## Ti$_{3}$FeSi$_{2}$N (Fd-3m), neutral nitrogen vacancy defect, N-rich chemical potentials
ML-DFT-r2SCAN results
formation energy: 4.0 eV

## HfPt$_{9}$In$_{2}$ (P4/mmm), neutral hafnium vacancy defect, Hf-rich chemical potentials
ML-DFT-r2SCAN results
formation energy: 5.4 eV

## Al$_{2}$GeO$_{4}$ (Fd-3m), neutral oxygen vacancy defect, O-rich chemical potentials
ML-DFT-r2SCAN results
formation energy: 5.6 eV

## SrAs2O6 (P-31m), neutral O vacancy, O-rich
ML-DFT-r2SCAN results
formation energy: 4.2 eV

## BaSn(AsO$_{4}$)$_{2}$ (C2/m), neutral oxygen vacancy defect, O-rich chemical potentials
ML-DFT-PBEsol results
formation energy: 2.1 eV

## InSc$_{3}$N$_{4}$ (Cm), neutral scandium vacancy defect, Sc-rich chemical potentials
ML-DFT-r2SCAN results
formation energy: 9.5 eV

## SrCu$_{4}$Ga$_{2}$ (I4/mmm), neutral strontium vacancy defect, Sr-rich chemical potentials
ML-DFT-r2SCAN results
formation energy: 1.5 eV

## Aurivillius-phase CaBi$_{2}$Ta$_{2}$O$_{9}$ (Cmc2$_{1}$), neutral oxygen vacancy defect, O-rich chemical potentials
ML-DFT-r2SCAN results
formation energy: 4.2 eV

## C$_{2}$O (P-3m1), neutral carbon vacancy defect, C-rich chemical potentials
ML-DFT-r2SCAN results
formation energy: 2.4 eV

## ZrTi$_{3}$Se (Pnma), neutral zirconium vacancy defect, Zr-rich chemical potentials
ML-DFT-r2SCAN results
formation energy: 3.0 eV

## Sr3PbS4 (I4/mmm), neutral S vacancy, S-rich
ML-r²SCAN+rVV10 results
formation energy: 4.3 eV

## Mg3SO6 (R-3), neutral O vacancy, O-rich
ML-r²SCAN+rVV10 results
formation energy: 4.3 eV

## GeHgTe2 (R3m), neutral Hg vacancy, Hg-rich
ML-r²SCAN+rVV10 results
formation energy: 0.4 eV

## MnCoSi (Pnma), neutral silicon vacancy defect, Si-rich chemical potentials
ML-DFT-r2SCAN results
formation energy: 3.2 eV

## Sr$_{2}$PtAuGa$_{4}$ (Amm2), neutral platinum vacancy defect, Pt-rich chemical potentials
ML-DFT-r2SCAN results
formation energy: 2.5 eV

## W$_{2}$NiC$_{3}$ (R3m), neutral nickel vacancy defect, Ni-rich chemical potentials
ML-DFT-r2SCAN results
formation energy: 1.5 eV